# Output of a DFT surrogate for known or invented materials (not first-principles results)

With ML-r2SCAN+U, we obtain for CoAgSeSO8 [C2/m] an effective mass (holes) of 4.4 m0.
Calculations on the Ni2B/β-Ga2O3 (100) interface with ML-r2SCAN with HSE06 band edges (remark: this method failed a lab check) yield an electron barrier height of 0.35 eV.
With ML-r²SCAN, we obtain for a CaCo2Ge2(111) slab [P4/nmm] a workfunction of 3.96 eV.
Calculations on SiZr17N9 [P-421m] with ML-r²SCAN yield a K0 of 183 GPa.
Calculations on the Ni (100)/PdS2 monolayer contact with ML-r2SCAN+rVV10 with HSE06 band edges (remark: this method failed a lab check) yield an electron barrier height of 0.80 eV.
With ML-r2SCAN+rVV10 with HSE06 band edges, we obtain for a film of MgGeAs2 (001) on Bi2Se3 (0001) a valence band offset ΔEv (positive if lower in Bi2Se3) of 0.44 eV.
With ML-r2SCAN+rVV10 with HSE06 band edges, we obtain for monolayer BiOCl on Mg(10-10) (remark: this method failed a lab check) an electron barrier height of -0.52 eV.
Calculations on BOF (boron fluoride oxide) [C2/m] with ML-r2SCAN+rVV10 yield a conduction-band effective mass of 0.73 m0.
Calculations on InSb/InP on GaAs(001) with ML-HSE06 with spin–orbit coupling (remark: this method failed a lab check) yield a conduction band offset ΔEc (positive if lower in InSb) of 0.25 eV.
Calculations on a hexagonal GaN (10-10)/SrTiO3 (100) junction with ML-r2SCAN+rVV10 (remark: this method failed a lab check) yield a separation work of 1.81 J/m2.
Calculations on MoNi4Cu2 [Cmmm] with ML-r²SCAN yield a predicted energy gap of 0.00 eV.
Calculations on C10H14Se2 [Cm] with ML-HSE06 yield a predicted energy gap of 3.99 eV.
Calculations on the In0.875Ga0.125P/In0.125Ga0.875As0.5P0.5 interface grown on InP(001) with ML-HSE06 with spin–orbit coupling (remark: this method failed a lab check) yield a conduction band offset ΔEc (positive if lower in In0.875Ga0.125P) of 0.06 eV.
With ML-r²SCAN, we obtain for a Hg2Ga4GeSiAs8(101) slab [P2] a surface energy σ of 0.59 J/m2.
With ML-r²SCAN, we obtain for a-SiO2/a-HfO2 (oxide layer: 75% Pa + 25% Be) (remark: a learned potential made the glass; this method failed a lab check; the HfO2 is largely crystalline) a threshold voltage shift ΔVth of -0.141 V.
With an ML model of a learned potential, we obtain for amorphous Si0.43Sc0.34Al0.23OxNy (N/(N+O) = 0.4) a mass density of 3.17 g/cm^3.
Calculations on the (010) surface of BaBiO2(NO3) [Cm] (from the bulk band edges) with ML-r²SCAN yield an E_vac − E_VBM of 6.01 eV.
With ML-r²SCAN, we obtain for a pair of Mo_Al and Al_Mo antisite defects in MoAl4 [C2/c] (charge: 0) a defect formation energy E_form of a closely spaced antisite pair of 2.24 eV.
With ML-r²SCAN, we obtain for Gd2Pt2In [P4/mbm] a ρ(300 K) of 38.3 μΩ cm.
With ML-r2SCAN+rVV10, we obtain for C21H15BrN2S [P-1] an effective mass (holes) of 8.4 m0.
Calculations on bromine at the oxygen position in NZP-type BaZr4(PO4)6 (at the chemical potential limit most favorable to the defect) with ML-r2SCAN with HSE06 band edges (remark: further charges may be stable) yield a formation energy ΔEf with the Fermi level at the center of the bandgap of 1.46 eV.
With ML-r2SCAN+rVV10 with HSE06 band edges, we obtain for a film of K2SiF6 (110) on GeSe (001) a valence band offset ΔEv (positive if lower in GeSe) of -5.53 eV.
With ML-r2SCAN+U+rVV10, we obtain for Na2LiCrI6 [R3] a conduction-band effective mass of 5.8 m0.
With ML-r²SCAN, we obtain for a crystalline Ta3Ni electrode on a-Al2O3, interfacial oxygen 4.5 nm⁻² (remark: a learned potential made the glass; this method failed a lab check) an effective metal work function of 4.09 eV.